Estimated by a model fitted to DFT

Compound & Method & Remark & Work of separation W_sep [J m-2] \\
\hline
cubic BaZrO₃(110) with a cubic Rb₂Te(111) overlayer & ML-predicted r2SCAN+rVV10 & - & 0.29 \\
P63/mmc Cr2AlC(0001) on Pca21 ZrO2(210) & ML-predicted r2SCAN+rVV10 & this method failed a lab check: work of separation & 1.85 \\
cubic InAs(100) with a tetragonal TiGa₃(001) overlayer & ML-predicted r2SCAN+rVV10 & this method failed a lab check: work of separation & 2.12 \\
In(101)/diamond-structured C(110) interface & ML-predicted r2SCAN+rVV10 & this method failed its lab check & 2.24 \\
Pm-3m Ni3Ge(111) on P-3c1 Mg4Ta2O9(0001) & ML-predicted r2SCAN+rVV10 & this method failed a lab check: work of separation & 0.85 \\
cubic Co₃O₄(100) with a monoclinic Sr₂Ru₃O₁₀(10-1) overlayer & ML-predicted r2SCAN+rVV10 & this method failed a lab check: work of separation & 2.32 \\
orthorhombic AlGaN₂(010) [wurtzite (10-10)] with a rhombohedral RbHoS₂(11-20) overlayer & ML-predicted r2SCAN+rVV10 & - & 0.95 \\
Pnma Ni2Ge(001) on Fm-3m La(110) & ML-predicted r2SCAN+rVV10 & - & 3.42 \\
hexagonal NiSb(10-10) with a tetragonal Zr₅Te₄(110) overlayer & ML-predicted r2SCAN+rVV10 & - & 1.03 \\
cubic Mg₃P₂(100) with an α-Ta(100) overlayer & ML-predicted r2SCAN+rVV10 & this method failed a lab check: work of separation & 2.61 \\
face-centered cubic Ag(111) with a face-centered cubic Au(100) overlayer & ML-predicted r2SCAN+rVV10 & - & 2.38 \\
B3 BeTe(110) with a cubic SrN₂O₆(110) overlayer & ML-predicted r2SCAN+rVV10 & - & 0.41 \\